{"compound": "SiGe(110)/MgI2(0001) interface", "method": "ML-r²SCAN+rVV10", "remark": "this method failed a lab check", "work of separation [J/m2]": 0.20}
{"compound": "NbO2(101)/Gd3BiO3(20-1) interface", "method": "ML-r²SCAN+rVV10", "remark": "this method failed a lab check", "work of separation [J/m2]": 1.60}